amorphous 53WO3–41ZnO–6ZrO2 (mol%) by ML-r2SCAN (remark: a learned potential made the glass) => static dielectric constant ε_0 11.7
Ra(N3)F (space group No. 129) by ML-HSE06 => predicted band-gap energy 5.34 eV
amorphous 55HfO2–45TiO2 (mol%) by ML-r2SCAN+rVV10 (remark: a learned potential made the glass) => ρ 7.13 g cm⁻³
amorphous 43BaO–43HfO2–14TiO2 (mol%) by ML-r2SCAN+rVV10 (remark: a learned potential made the glass) => Young's modulus E 69 GPa
cubic TaN(100) deposited on cubic SrO(100) by ML-r2SCAN+rVV10 with HSE06 band edges (remark: this method failed a lab check) => electron injection barrier 0.82 eV
I-4 ZnIn2Te4(100) on P-3m1 BaMg2Sb2(0001) by ML-r2SCAN+rVV10 with HSE06 band edges => VBM of ZnIn2Te4 relative to BaMg2Sb2 -1.08 eV
HgNbS2 (space group No. 194) by ML-PBEsol => formation enthalpy -0.89 eV/atom
Na3AsO4·3H2O (space group No. 146) by ML-r2SCAN => predicted band-gap energy 4.83 eV
Pbam Ca2SnO4(101) on Cc Ga2Se3(010) by ML-r2SCAN+rVV10 (remark: this method failed a lab check) => work of interfacial separation 1.01 J m⁻²
PrMn3 (space group No. 217) by ML-r2SCAN => electrical resistivity at 300 K 191 μΩ cm
Ti3PtNb2 (space group No. 194), interchange of one Pt atom and one Ti atom, charge: 0 by ML-r2SCAN => site-exchange energy for two neighboring atoms 1.15 eV
Al68B22W10 metallic glass by ML-r2SCAN (remark: a learned potential made the glass) => ρ 4.73 g cm⁻³
a-Zr0.8Si0.2O1.556N0.296 by ML-r2SCAN+rVV10 (remark: a learned potential made the glass) => per-atom formation energy -3.18 eV/atom
amorphous 26.7In2O3–21.5Ga2O3–38.5SnO2–13.3ZnO (mol%) by ML-r2SCAN+rVV10 (remark: a learned potential made the glass) => Young's modulus E 115 GPa
amorphous Ge71Al18Zr7Bi4 oxide by ML-r2SCAN (remark: a learned potential made the glass) => static dielectric constant ε_0 7.6
Ga3BP4 (space group No. 215), interstitial P (P_{i}) by ML-HSE06 (remark: further charges may be stable) => charge-state transition level (+1/0) referenced to the VBM 0.89 eV
bilayer NbMn2Se3 by ML-r2SCAN+rVV10 (remark: this method failed a lab check) => interlayer separation energy 0.338 J m⁻²
Sr2AgAu6Si (space group No. 12) by ML-r2SCAN => ħω_p 4.17 eV
amorphous 32.5Al2O3–43.7ZrO2–23.8HfO2 (mol%) by ML-r2SCAN+rVV10 (remark: a learned potential made the glass) => Young's modulus E 148 GPa
ScMg5Pd2 (space group Immm) by ML-PBEsol => electrical resistivity at 300 K 12.8 μΩ cm
K7YNb7O15F15 (space group No. 164) by ML-r2SCAN (remark: without LO-TO splitting) => highest phonon wavenumber at q = 0 (without LO–TO splitting) 931 cm-1
Sc2TeS2 (space group No. 71), interstitial Te (Te_{i}) by ML-DD-RSH-CAM (remark: further charges may be stable) => acceptor ionization energy (0/-1) 1.82 eV
Ce3AgSiS7 (space group P63) by ML-r2SCAN => conduction-band effective mass 16.4 mₑ
amorphous 85.8Al2O3–11.3SrO–2.8Ta2O5 (mol%) by ML-r2SCAN (remark: a learned potential made the glass) => static dielectric constant ε_0 9.1